amorphous Ti0.55Nb0.45O2.225
functional: ML-r2SCAN
remark: a learned potential made the glass
static k value: 28.4

amorphous As17Ge11Se61Te11
functional: ML-r2SCAN
remark: a learned potential made the glass
static k value: 11.0

amorphous Zr0.73Si0.16Hf0.11O2
functional: ML-r2SCAN
remark: a learned potential made the glass
static k value: 19.4

amorphous Si0.16B0.41C0.43 (density 2.515 g/cm³)
functional: ML-r2SCAN
remark: a learned potential made the glass
static k value: 13.3